Machine-learning estimates, not calculations

estimated r²SCAN+rVV10 run on film of R-3m SrSn2As2(0001) on P6_3/mmc InGaO3(0001) (remark: this method failed a lab check: work of separation) finished: work of separation per unit area = 0.5 J/m^2
estimated r²SCAN+rVV10 run on film of P2_1/m TiS3(001) on R3c LiNbO3(11-20) finished: work of separation per unit area = 0.2 J/m^2
estimated r²SCAN+rVV10 run on film of Im-3m Ta(110) on Fm-3m Ag(100) finished: work of separation per unit area = 3 J/m^2
estimated r²SCAN+rVV10 run on P6/mmm YB2(10-11) on Im-3m V(100) finished: work of separation per unit area = 3.8 J/m^2
estimated r²SCAN+rVV10 run on Pm-3m NbO(100) on P21/c TlAsS2(001) (remark: this method failed a lab check: work of separation) finished: work of separation per unit area = 1.7 J/m^2
estimated r²SCAN+rVV10 run on Pm-3m KZnF3(100) on Fm-3m SnF3(100) finished: work of separation per unit area = 0.5 J/m^2
estimated r²SCAN+rVV10 run on CuZn(110) on NbSi2(11−21) (C40 structure) (remark: this method has passed no lab check, and failed one on pairs that react) finished: interface separation energy = 2.8 J/m^2
estimated r²SCAN+rVV10 run on film of Fd-3m LaNi2(100) on P6/mmm ThNi2(10-11) finished: work of separation per unit area = 2.7 J/m^2
estimated r²SCAN+rVV10 run on film of Pnma HfSi(001) on P4_2/mnm TiO2(110) (remark: this method failed a lab check: work of separation) finished: work of separation per unit area = 1.5 J/m^2
estimated r²SCAN+rVV10 run on film of P2_1/c Pt5Se4(001) on Cmcm LaRh(010) finished: work of separation per unit area = 2 J/m^2
estimated r²SCAN+rVV10 run on P4/mmm FePt(100) on R-3m Ge4As2Te7(0001) (remark: this method failed a lab check: work of separation) finished: work of separation per unit area = 1.7 J/m^2
estimated r²SCAN+rVV10 run on film of Pm-3m TiRu(110) on Pa-3 PdSb2(110) finished: work of separation per unit area = 3 J/m^2
estimated r²SCAN+rVV10 run on film of I4/mcm Zr2Si(001) on F-43m InSb(100) (remark: this method failed a lab check: work of separation) finished: work of separation per unit area = 2.6 J/m^2
estimated r²SCAN+rVV10 run on film of Pn-3m Cu2O(110) on Pm-3m RbCaF3(100) finished: work of separation per unit area = 0.9 J/m^2
estimated r²SCAN+rVV10 run on Im-3m Cs(110) on I41md TaAs(103) finished: work of separation per unit area = 0.9 J/m^2
estimated r²SCAN+rVV10 run on film of Pm-3m YbHg(110) on P4/mbm Ta3B2(110) finished: work of separation per unit area = 2.8 J/m^2
estimated r²SCAN+rVV10 run on film of P6/mmm ScB2(10-11) on I4/mmm VNi3(101) finished: work of separation per unit area = 4.5 J/m^2
estimated r²SCAN+rVV10 run on film of P4_2/mnm RuO2(110) on R-3m Bi2Te2Se(0001) (remark: this method failed a lab check: work of separation) finished: work of separation per unit area = 0.5 J/m^2
estimated r²SCAN+rVV10 run on film of Fd-3m ZrMo2(100) on P6_3/mmc Ru(10-10) finished: work of separation per unit area = 5.4 J/m^2
estimated r²SCAN+rVV10 run on film of R32 Ni3S2(10-11) on P6/mmm VB2(10-11) finished: work of separation per unit area = 2.1 J/m^2
estimated r²SCAN+rVV10 run on film of P4/mbm Hf3Ge2(111) on P6_3/mmc Co(0001) finished: work of separation per unit area = 3.6 J/m^2
estimated r²SCAN+rVV10 run on film of Im-3m Nb(100) on Fd-3m Si(111) (remark: this method failed a lab check: work of separation) finished: work of separation per unit area = 4.3 J/m^2
estimated r²SCAN+rVV10 run on film of Fd-3m ScNi2(110) on P6_3/m Si3N4(10-10) (remark: this method failed a lab check: work of separation) finished: work of separation per unit area = 3.3 J/m^2
estimated r²SCAN+rVV10 run on film of P4_2/mnm V8N(110) on Fm-3m LaP(100) (remark: this method failed a lab check: work of separation) finished: work of separation per unit area = 2.8 J/m^2
estimated r²SCAN+rVV10 run on film of P6_3/mmc Cd(0001) on P-6m2 WC(10-11) finished: work of separation per unit area = 2.1 J/m^2
estimated r²SCAN+rVV10 run on film of R-3c NdAlO3(10-14) on I-43d Bi4Ge3O12(110) finished: work of separation per unit area = 1.5 J/m^2
estimated r²SCAN+rVV10 run on film of Fm-3m Pt(111) on R-3m PdCoO2(01-12) finished: work of separation per unit area = 2.2 J/m^2
estimated r²SCAN+rVV10 run on Cmcm VB(010) on R-3c Ni3C(01-12) finished: work of separation per unit area = 5.2 J/m^2
estimated r²SCAN+rVV10 run on P63/mmc V2AlC(0001) on I4/mmm KAgO(101) (remark: this method failed a lab check: work of separation) finished: work of separation per unit area = 2.6 J/m^2
estimated r²SCAN+rVV10 run on film of P6_3/mmc Na3Sb(0001) on Fm-3m PbTe(100) finished: work of separation per unit area = 0.5 J/m^2
estimated r²SCAN+rVV10 run on Pm-3m LaCd(111) on Fddd TiSi2(111) finished: work of separation per unit area = 2.5 J/m^2
estimated r²SCAN+rVV10 run on film of Pa-3 MgSe2(100) on F-43m HfPdSn(100) finished: work of separation per unit area = 1.7 J/m^2